Rough figures, taken from calculations and perturbed at random

Q: What does approximate hybrid DFT (HSE06) give for a Hf_Al-N_O pair in alpha-Al2O3?
A: The (−/2−) thermodynamic transition level below the conduction band edge is 0.39 eV.

Task: estimate the approximate hybrid DFT (HSE06) result for an Al_Hf-N_O pair in polar orthorhombic HfO2 [Pca21].
Answer: (+/−) thermodynamic transition level above the valence band edge 2.25 eV

Q: What does approximate hybrid DFT (HSE06) give for a P_Si-V_C pair in 4H-SiC?
A: The complex binding energy (P_Si• + V_C′′ ⇌ (P_Si–V_C)′, isolated defects minus complex) is 1.63 eV.

Q: What does approximate hybrid DFT (HSE06) give for a Li_Ga-Si_Ga pair in β-Ga2O3?
A: The (+/0) thermodynamic transition level above the valence band edge is 1.37 eV.

Q: What does approximate hybrid DFT (HSE06) give for Ar migration by the interstitial mechanism in TiO2 [I41/amd] (anatase, charge 0)?
A: The barrier to long-range migration in three dimensions is 0.28 eV.

Q: What does approximate hybrid DFT (HSE06) give for a P_Si-V_Si pair in low quartz (SiO2)?
A: The complex binding energy (P_Si• + V_Si′ ⇌ (P_Si–V_Si)×, isolated defects minus complex) is 2.54 eV.

Task: estimate the approximate hybrid DFT (HSE06) result for a Si_Al-Sr_La pair in rhombohedral perovskite LaAlO3.
Answer: complex binding energy (Si_Al• + Sr_La× ⇌ (Si_Al–Sr_La)•, isolated defects minus complex) 0.19 eV

Task: estimate the approximate hybrid DFT (HSE06) result for a Sr_Hf-W_Hf pair in hafnium zirconium oxide (HfZrO4) [Pc] (chemically ordered alloy) (remark: some electrons of Sr_Hf–W_Hf(-5) may be the host's own; Sr_Hf–W_Hf(-5) may not be converged).
Answer: (3−/5−) thermodynamic transition level above the valence band edge 5.05 eV

Q: What does approximate hybrid DFT (HSE06) give for a S_N-V_Al pair in wurtzite AlN [P63mc] (remark: S_N–v_Al can rearrange into a lower defect)?
A: The (0/−) thermodynamic transition level above the valence band edge is 1.89 eV.

Task: estimate the approximate DFT (r2SCAN) result for interstitial Mn diffusion in C [Fd-3m] (diamond-cubic, singly positive).
Answer: barrier to long-range migration in three dimensions 2.01 eV

Task: estimate the approximate hybrid DFT (HSE06) result for W on Mo's site next to a vacancy of Mo in 2H-MoS2 [P63/mmc] (remark: W_Mo–v_Mo(-3) may not be converged).
Answer: (2−/3−) thermodynamic transition level above the valence band edge 0.52 eV

Task: estimate the approximate hybrid DFT (HSE06) result for H migration by the interstitial mechanism in Si3N4 [P63/m] (β-phase, charge +1).
Answer: migration energy along [0 0 1] 0.96 eV